Machine-learning estimates, not calculations

Task: estimate the ML-predicted r²SCAN+rVV10 result for the hexagonal Ru<sub>7</sub>B<sub>3</sub>(0001)/hexagonal Pt<sub>2</sub>Si<sub>3</sub>(0001) interface.
Answer: work of separation 4.5 J/m²

Task: estimate the ML-predicted r²SCAN+rVV10 result for the tetragonal W<sub>2</sub>B(101)/cubic LaRu<sub>2</sub>(100) interface.
Answer: work of separation 4.35 J/m²

Q: What does ML-predicted r²SCAN+rVV10 give for the orthorhombic FeAl<sub>6</sub>(001)/fcc Ag(111) interface?
A: The work of separation is 2.17 J/m².

Task: estimate the ML-predicted r²SCAN+rVV10 result for the α-Po(100)/cubic Ag<sub>2</sub>O(110) interface (remark: this method failed a lab check: work of separation).
Answer: work of separation 1.1 J/m²

Q: What does ML-predicted r²SCAN+rVV10 give for the tetragonal YSi<sub>2</sub>(001)/orthorhombic CaAg(111) interface?
A: The work of separation is 1.83 J/m².

Task: estimate the ML-predicted r²SCAN+rVV10 result for P63/mmc PtSn(10-10) on Pm-3m NiAl(110).
Answer: work of separation 2.29 J/m²

Q: What does ML-predicted r²SCAN+rVV10 give for the monoclinic Cu<sub>2</sub>GeS<sub>3</sub>(010)/pyrochlore Ca<sub>2</sub>Ta<sub>2</sub>O<sub>7</sub>(110) interface?
A: The work of separation is 0.8 J/m².

Task: estimate the ML-predicted r²SCAN+rVV10 result for the orthorhombic SrRuO<sub>3</sub>(100)/tetragonal NbPd<sub>3</sub>(001) interface.
Answer: work of separation 3.43 J/m²

Q: What does ML-predicted r²SCAN+rVV10 give for the TaN(11-20) (P-62m)/tetragonal CrO<sub>2</sub>(100) interface?
A: The work of separation is 2.25 J/m².

Q: What does ML-predicted r²SCAN+rVV10 give for the hexagonal Ho(0001)/trigonal Li<sub>2</sub>CeP<sub>2</sub>(0001) interface (remark: this method failed a lab check: work of separation)?
A: The work of separation is 1.71 J/m².

Q: What does ML-predicted r²SCAN+rVV10 give for YAlO<sub>3</sub>(100) with a W(110) overlayer (remark: this method failed a lab check: a work of adhesion's change between two substrates)?
A: The work of separation is 1.85 J/m².

Q: What does ML-predicted r²SCAN+rVV10 give for the cubic ZrO<sub>2</sub>(110)/monoclinic Cu<sub>2</sub>GeS<sub>3</sub>(010) interface?
A: The work of separation is 1.49 J/m².